Predictions of a model fitted to DFT for possibly hypothetical materials.

Formula & Space group & System & Method & E_vac − E_VBM [eV] \\
\hline
rhombohedral Y4Ba3O9 & R-3c & (11-20) face, from the bulk band edges & ML-HSE06 & 4.2 \\
tetragonal SrCu2B2O6 & I-42m & (001) face, from the bulk band edges & ML-r2SCAN & 3.1 \\
tetragonal PbLi2F6 & P42/mnm & (110) face, from the bulk band edges & ML-HSE06 & 11.6 \\
orthorhombic GdLaO3 & Pnma & (010) face, from the bulk band edges & ML-r2SCAN & 3.9 \\